# Predictions of a model fitted to DFT for materials that may not exist (not simulated directly)

| crystal | space group | method | H adsorption energy (r2SCAN) [eV] |
|---|---|---|---|
| Mo2O2BrCl5(0001) surface | Cm, No. 8 | ML-r2SCAN | -0.02 |